Machine-learning estimates, not calculations

surrogate r2SCAN+rVV10 predicts that AuI(001) grown on Na2Te(110) has an interfacial work of separation of 0.21 J/m^2.
surrogate r2SCAN+rVV10 gives Fm-3m Co2FeAl(100) on Fm-3m Ca(110) an interfacial work of separation of 2.58 J/m^2.
surrogate r2SCAN+rVV10 predicts that Pm(0001) grown on Ti5Al2C3(0001) has an interfacial work of separation of 2.91 J/m^2.
surrogate r2SCAN+rVV10 predicts that Zr3Te(110) grown on Pt3Si(10-1) has an interfacial work of separation of 5.41 J/m^2.
surrogate r2SCAN+rVV10 predicts that Pm-3m PdCu3(110) on I-42d SiO2(110) (remark: this method failed a lab check: work of separation) has an interfacial work of separation of 1.51 J/m^2.
surrogate r2SCAN+rVV10 gives BaAg5(10-10) grown on Ni2Ge(100) an interfacial work of separation of 1.86 J/m^2.
surrogate r2SCAN+rVV10 predicts that Fm-3m K2O(110) on I-42d ZnGeP2(110) has an interfacial work of separation of 1.15 J/m^2.
surrogate r2SCAN+rVV10 predicts that Ti3AlC(100) grown on NaMgAs(101) (remark: this method failed a lab check: work of separation) has an interfacial work of separation of 1.53 J/m^2.
surrogate r2SCAN+rVV10 gives CoSi2(110) grown on FeS2(100) (remark: this method failed a lab check: work of separation) an interfacial work of separation of 1.63 J/m^2.
surrogate r2SCAN+rVV10 gives BiOF(001) grown on AlP(110) an interfacial work of separation of 1.17 J/m^2.
surrogate r2SCAN+rVV10 gives Cmcm YSi(111) on C2/m Pt3Si(11-1) an interfacial work of separation of 3.25 J/m^2.
surrogate r2SCAN+rVV10 gives Zr5Te4(110) grown on Ti(10-10) an interfacial work of separation of 2.21 J/m^2.